crystal	symmetry	functional	predicted band gap [eV]
monoclinic Pu₃In₁₀WSe₆Br₁₈	C2/c, monoclinic	ML-hybrid DFT (HSE06)	0.70
C8H12IrN2O4Te	Pmc21	ML-hybrid DFT (HSE06)	2.22